Compound & Theory & Remark & Result \\
\hline
Pb₀.₅Sr₀.₅SnO₃/KTaO₃ grown on LaScO₃(001) & an ML model of a dielectric-dependent hybrid with spin–orbit coupling & this method failed a lab check & ΔE_c (KTaO₃ relative to Sr₀.₅Pb₀.₅SnO₃) -0.12 eV \\
AgTaO₃/K₀.₅Ag₀.₅Ta₀.₇₅Sb₀.₂₅O₃ grown on SrSnO₃(001) & an ML model of a dielectric-dependent hybrid with spin–orbit coupling & this method failed a lab check & ΔE_c (K₀.₅Ag₀.₅Ta₀.₇₅Sb₀.₂₅O₃ relative to AgTaO₃) 0.05 eV \\